RbNaLaNbO5 (P4/nmm, No. 129), Mg on the Na site, in the growth regime where the defect forms most readily
functional: ML-r²SCAN with HSE06 band edges
remark: further charges may be stable
defect formation energy E^f for a mid-gap Fermi level: -0.98 eV

orthorhombic perovskite LaTmO3, Pd on the Tm site, in the growth regime where the defect forms most readily
functional: ML-r²SCAN with HSE06 band edges
remark: further charges may be stable
defect formation energy E^f for a mid-gap Fermi level: 0.59 eV

ZrS3 (Cmcm), Bi on S's site, in the growth that favours it most
functional: ML-r²SCAN+rVV10 with HSE06 band edges
remark: further charges may be stable
defect formation energy E^f for a mid-gap Fermi level: 1.76 eV

Be7Cd21Hg4Te32 (P6_3, No. 173), H at an interstitial site
functional: an ML model of the study of a defect (r²SCAN+rVV10, against HSE06's band edges)
remark: further charges may be stable
E_f(defect) at E_F = (E_V + E_C)/2 for the most favorable chemical potentials: 1.72 eV

Bi24V2O41 (P222), Ti on V's site
functional: an ML model of the study of a defect (r²SCAN, against HSE06's band edges)
remark: further charges may be stable
E_f(defect) at E_F = (E_V + E_C)/2 for the most favorable chemical potentials: 0.38 eV

MgTa2Ir3Sb3 (Cc), Te on Sb's site, in the growth that favours it most
functional: ML-r²SCAN with HSE06 band edges
remark: further charges may be stable
defect formation energy E^f for a mid-gap Fermi level: 0.91 eV

Bi3InO6 (R-3, No. 148), Sn on the Bi site, in the growth regime where the defect forms most readily
functional: ML-r²SCAN with HSE06 band edges
remark: further charges may be stable
defect formation energy E^f for a mid-gap Fermi level: 1.02 eV

HoZrVN4 (C2, No. 5), Y on the Zr site
functional: an ML model of the study of a defect (r²SCAN, against HSE06's band edges)
remark: further charges may be stable
E_f(defect) at E_F = (E_V + E_C)/2 for the most favorable chemical potentials: 1.13 eV

MgSb2 (I4122), C on Sb's site, in the growth that favours it most
functional: ML-r²SCAN with HSE06 band edges
remark: further charges may be stable
defect formation energy E^f for a mid-gap Fermi level: 3.55 eV

arsenopyrite-type RhSb2, S on the Sb site, in the growth regime where the defect forms most readily
functional: ML-r²SCAN with HSE06 band edges
remark: further charges may be stable
defect formation energy E^f for a mid-gap Fermi level: 0.74 eV

SrCa2O3 (P-3m1), N on O's site, in the growth that favours it most
functional: ML-r²SCAN with HSE06 band edges
remark: further charges may be stable
defect formation energy E^f for a mid-gap Fermi level: 1.12 eV

MgZnSe2 (Cm, No. 8), Ru on the Mg site, in the growth regime where the defect forms most readily
functional: ML-r²SCAN+rVV10 with HSE06 band edges
remark: further charges may be stable
defect formation energy E^f for a mid-gap Fermi level: 1.99 eV

RbCdCl3 (Pnma, No. 62), Ag on the Cd site, in the growth regime where the defect forms most readily
functional: ML-r²SCAN+rVV10 with HSE06 band edges
remark: further charges may be stable
defect formation energy E^f for a mid-gap Fermi level: 0.33 eV

SrCa5O6 (C2/m, No. 12), Na on the Sr site, in the growth regime where the defect forms most readily
functional: ML-r²SCAN with HSE06 band edges
remark: further charges may be stable
defect formation energy E^f for a mid-gap Fermi level: -0.98 eV

Ag2CdSiS4 (I-42m, No. 121), Pd on the Ag site
functional: an ML model of the study of a defect (r²SCAN, against HSE06's band edges)
remark: further charges may be stable
E_f(defect) at E_F = (E_V + E_C)/2 for the most favorable chemical potentials: 1.05 eV

Ge4SeS3 (P-1, No. 2), N on the Se site
functional: an ML model of the study of a defect (r²SCAN+rVV10, against HSE06's band edges)
remark: further charges may be stable
E_f(defect) at E_F = (E_V + E_C)/2 for the most favorable chemical potentials: 1.60 eV

Cu6Zn3Sn3Se4S8 (Cm, No. 8), B at an interstitial site
functional: an ML model of the study of a defect (r²SCAN, against HSE06's band edges)
remark: further charges may be stable
E_f(defect) at E_F = (E_V + E_C)/2 for the most favorable chemical potentials: 3.09 eV

Ga2AlP3 (Imm2, No. 44), Ga-on-Al antisite defect, in the growth regime where the defect forms most readily
functional: ML-r²SCAN with HSE06 band edges
remark: further charges may be stable
defect formation energy E^f for a mid-gap Fermi level: -0.03 eV

SrO (Fm-3m, No. 225), La on the Sr site, in the growth regime where the defect forms most readily
functional: ML-r²SCAN with HSE06 band edges
remark: further charges may be stable
defect formation energy E^f for a mid-gap Fermi level: -1.66 eV

ZrO2 (Pca2_1, No. 29), S on the O site, in the growth regime where the defect forms most readily
functional: ML-r²SCAN with HSE06 band edges
remark: further charges may be stable
defect formation energy E^f for a mid-gap Fermi level: 2.21 eV

GaAl2P3 (Cc, No. 9), vanadium on the Al site
functional: an ML model of the study of a defect (r²SCAN, against HSE06's band edges)
remark: further charges may be stable
E_f(defect) at E_F = (E_V + E_C)/2 for the most favorable chemical potentials: 1.54 eV

Gd3InO6 (R-3, No. 148), H at an interstitial site, in the growth regime where the defect forms most readily
functional: ML-r²SCAN with HSE06 band edges
remark: further charges may be stable
defect formation energy E^f for a mid-gap Fermi level: 0.78 eV

Sr2Si (Pnma), Na on Sr's site, in the growth that favours it most
functional: ML-r²SCAN with HSE06 band edges
remark: further charges may be stable
defect formation energy E^f for a mid-gap Fermi level: 0.52 eV

Cs2U3HfO12 (R-3m, No. 166), vacancy on the U sublattice, in the growth regime where the defect forms most readily
functional: ML-r²SCAN with HSE06 band edges
remark: further charges may be stable
defect formation energy E^f for a mid-gap Fermi level: 6.74 eV